Surrogate-model predictions

With ML-predicted HSE06, we obtain for the Lu_Al-H_i pair in θ-Al2O3 a binding energy with pair and constituents neutral of 0.18 eV.

Calculations on one Cl atom in an interstitial position next to substitutional La on the Si site in silicon with estimated HSE06 yield a stabilization energy of the pair in La_Si(-1) + Cl_i(+1) → La_Si–Cl_i(0) of 1.06 eV.

Calculations on Lu on Si's site next to Zr on Si's site in beta-Si3N4 with ML-estimated HSE06 yield a binding energy (positive if they attract) (Fermi level at mid-gap) of 0.02 eV.

Calculations on the Be_Hf substitutional defect as a nearest neighbour of a single Y atom replacing Hf in monoclinic HfO2 [P21/c] with ML-HSE06 yield a binding energy (positive if they attract) (Fermi level at the host's own trapped hole's level) of 1.19 eV.

With surrogate HSE06, we obtain for Pt at a C site paired with substitutional Ti on the Si sublattice in 4H-SiC [P63mc] a binding energy (positive if they attract) (between neutral defects) of 0.99 eV.

With ML-estimated HSE06, we obtain for Pt on the C site beside O at a C site in diamond a charge-conserving binding energy for O_C(+1) + Pt_C(+1) → O_C–Pt_C(+2) of 2.83 eV.

Calculations on a nearest-neighbor pair of interstitial lithium and fluorine replacing an arsenic atom in cubic GaAs with surrogate HSE06 yield a Fermi-level-dependent binding energy at the conduction band's bottom of 1.35 eV.